{"formula": "orthorhombic IrB2", "sg": "Pbcm", "xc": "ML-r²SCAN", "average linear thermal expansion coefficient at 300 K [ppm/°C]": 5.6}
{"formula": "rhombohedral Pd2PtWO6", "sg": "R-3", "xc": "ML-r2SCAN+U", "average linear thermal expansion coefficient at 300 K [ppm/°C]": 5.0}
{"formula": "Sc3TaN4", "sg": "R-3m", "xc": "ML-r²SCAN", "average linear thermal expansion coefficient at 300 K [ppm/°C]": 7.3}
{"formula": "monoclinic LaNi8P2", "sg": "Cc", "xc": "ML-r2SCAN, quasi-harmonic to first order", "αV/3 at 300 K (r2SCAN) [ppm/°C]": 11.5}